ML estimates for real and hypothetical materials

ML-r2SCAN with HSE06 band edges predicts that the V_Hf defect in SrHf₂TeO₈ (space group Cmmm) (in the growth that favours it most) (remark: further charges may be stable) has a formation energy (E_F = E_g/2) of 5.61 eV.

ML-r2SCAN+rVV10 with HSE06 band edges gives the Ho_Ca defect in BaCaTe₂ (space group P6₃mc) (in the growth that favours it most) (remark: further charges may be stable) a formation energy (E_F = E_g/2) of -0.69 eV.

ML-r2SCAN with HSE06 band edges predicts that F on S's site in NaInS2 (space group I-42d) (in the growth that favours it most) (remark: further charges may be stable) has a formation energy (E_F = E_g/2) of 0.99 eV.

ML-r2SCAN with HSE06 band edges predicts that the I_S defect in Cu₂ZnSiTe₂S₂ (space group C2) (in the growth that favours it most) (remark: further charges may be stable) has a formation energy (E_F = E_g/2) of 1.81 eV.

ML-r2SCAN with HSE06 band edges predicts that zinc-site vanadium in ZnGaSe₂ (space group Pm) (in the growth that favours it most) (remark: further charges may be stable) has a formation energy (E_F = E_g/2) of 1.23 eV.

ML-r2SCAN with HSE06 band edges gives the Hᵢ defect in SrCuScSe₃ (space group P2₁/m) (in the growth that favours it most) (remark: further charges may be stable) a formation energy (E_F = E_g/2) of 1.86 eV.

ML-r2SCAN with HSE06 band edges predicts that the C_N defect in Mg₄SiN₄ (space group P2₁/c) (in the growth that favours it most) (remark: further charges may be stable) has a formation energy (E_F = E_g/2) of 1.76 eV.

ML-r2SCAN with HSE06 band edges gives the Si_Ca defect in K₂CaSiO₄ (space group Pca2₁) (in the growth that favours it most) (remark: further charges may be stable) a formation energy (E_F = E_g/2) of 0.75 eV.

ML-r2SCAN with HSE06 band edges predicts that the F_S defect in MgCd₂S₃ (space group Imm2) (in the growth that favours it most) (remark: further charges may be stable) has a formation energy (E_F = E_g/2) of 0.94 eV.

an ML model of the study of a defect (r2SCAN+rVV10, against HSE06's band edges) gives the Hᵢ defect in Bi₃SbTe₆ (space group P2₁/m) (remark: further charges may be stable) a defect formation energy for a midgap Fermi level, minimized over the allowed atomic chemical potentials of 1.28 eV.

ML-r2SCAN+rVV10 with HSE06 band edges predicts that the Cl_Se defect in Ag₂CdSiSe₃S (space group Cm) (in the growth that favours it most) (remark: further charges may be stable) has a formation energy (E_F = E_g/2) of 0.78 eV.

ML-r2SCAN with HSE06 band edges predicts that the Si_Al defect in InAlO₃ (space group P6₃/mmc) (in the growth that favours it most) (remark: further charges may be stable) has a formation energy (E_F = E_g/2) of 0.01 eV.